crystal & space group & method & mean imaginary dielectric constant ε₂ due to interband transitions at wavelengths of 800 to 2500 nm \\
\hline
Ta5Nb2 & P6/mmm & ML-DFT-r2SCAN & 25.8 \\
Ti$_2$LaMg & No. 99 & ML-DFT-r2SCAN & 52.9 \\
PtIr$_2$Rh$_9$ & No. 123 & ML-DFT-r2SCAN & 75.9 \\
MgLa$_2$C$_4$ & No. 194 & ML-DFT-r2SCAN & 19.1 \\
Mg2ZnIn3 & Cm & ML-DFT-r2SCAN & 58.9 \\
In$_5$Bi$_6$W & No. 65 & ML-DFT-r2SCAN & 68.0 \\
Cr$_4$BSe$_3$ & No. 162 & ML-DFT-r2SCAN & 12.7 \\
Ti$_3$B$_5$Ir$_{10}$Au$_2$ & No. 12 & ML-DFT-r2SCAN & 33.0 \\
Ca9Y3Sb8O4 & C2/m & ML-r2SCAN+rVV10 & 3.0 \\
ZrNb2Mo & Immm & ML-DFT-r2SCAN & 39.5 \\
Pt$_{27}$Mo$_3$Ni$_{34}$Cu$_2$Ta$_2$ & No. 123 & ML-DFT-r2SCAN & 70.5 \\
GaHf$_3$ & No. 194 & ML-DFT-r2SCAN & 43.7 \\
PbPd$_2$Ir$_6$Fe$_3$Y$_{14}$ & No. 166 & ML-DFT-r2SCAN & 39.3 \\
Ca6NiBi2 & P-62m & ML-r2SCAN+rVV10 & 17.1 \\
Au$_6$Pd$_2$SnAg$_2$ & No. 12 & ML-DFT-r2SCAN & 38.8 \\
AuPdNi$_3$Zn$_{13}$ & No. 123 & ML-DFT-r2SCAN & 22.6 \\